1. MnPd4CuGa2 (P4/mmm): ML-r2SCAN stiffness matrix element C44 81 GPa
2. SrAlRuO6 (P312): ML-r2SCAN stiffness matrix element C44 36 GPa
3. ScCuO3 (#57): ML-r2SCAN stiffness matrix element C44 71 GPa
4. HoSb (#225): ML-r2SCAN stiffness matrix element C44 30 GPa